Predictions of a model fitted to DFT for possibly hypothetical materials (not calculations)

1. Tl$_3$Co$_3$Zr$_2$S$_8$ in C2, no. 5: ML-r²SCAN+rVV10 effective mass of a hole (m*$_h$) 5.5 m_0
2. Ir(001) on In2O3(01−12) (corundum structure): ML-r²SCAN+rVV10 with HSE06 band edges n-SBH 0.01 eV
3. SnSe monolayer supported on TaSe$_2$: ML-r²SCAN+rVV10 unrelaxed separation energy per unit area 0.42 J/m²
4. LiNdSb2 in P4/nmm, neutral Sb vacancy, Sb-rich: ML-r²SCAN+rVV10 defect formation energy 1.37 eV
5. Sc3FeSi6O18 in P312: ML-r²SCAN formation enthalpy -3.14 eV per atom
6. HgZn$_3$S$_4$ in I-42m, no. 121: ML-r²SCAN effective mass of a hole (m*$_h$) 0.84 m_0
7. Ba$_2$La$_6$Ni$_2$W$_9$O$_{40}$ in C2/c, no. 15: ML-r²SCAN (remark: without LO-TO splitting) highest Γ-point phonon frequency 929 cm⁻¹
8. Cd$_3$MoN$_4$ in Pmn2$_1$, no. 31, N-site vacancy: ML-r²SCAN with HSE06 band edges (remark: further charges may be stable) trap level E$_t$ − E$_v$ (0/-) 2.06 eV
9. Sc$_3$Ga$_{28}$NiPt$_6$Au$_2$ in Pmm2, no. 25: ML-r²SCAN bare plasma frequency ω$_{pl}$ 3.87 eV
10. MgLuGaO$_4$ in Imma, no. 74: ML-r²SCAN bulk modulus K 167 GPa
11. Pd$_8$Cu in I4/mmm, no. 139, (411) slab: ML-r²SCAN surface formation energy 1.68 J/m²
12. SnSe monolayer supported on Fe(110): ML-r²SCAN+rVV10 unrelaxed separation energy per unit area 3.10 J/m²
13. In$_{0.1875}$Al$_{0.1875}$Ga$_{0.625}$N/InAlN (12.5% In) heterostructure, (0001) orientation, at the in-plane lattice constant of Cd$_{0.125}$Zn$_{0.875}$O: ML-HSE06 with spin–orbit coupling (remark: this method failed a lab check) ΔE$_c$ (In$_{0.125}$Al$_{0.875}$N relative to In$_{0.1875}$Al$_{0.1875}$Ga$_{0.625}$N) 0.90 eV
14. Bi$_2$Te$_3$ monolayer supported on Au(110): ML-r²SCAN+rVV10 unrelaxed separation energy per unit area 0.90 J/m²
15. SrSn(BO3)2 in R-3, (01-12) surface: ML-r²SCAN IP 7.22 eV
16. CaLaMnN$_2$ in I4$_1$/amd, no. 141: ML-r²SCAN formation enthalpy -1.04 eV per atom